As2TeSBr2 (space group P2); ML-r2SCAN+rVV10 shifted to the HSE06 gap; photovoltaic efficiency limit of a 0.5 μm film from direct optical transitions: 15.3 %
monoclinic C17H19NO2 (space group P2_1); ML-r2SCAN+rVV10 shifted to the HSE06 gap; photovoltaic efficiency limit of a 0.5 μm film from direct optical transitions: 0.0 %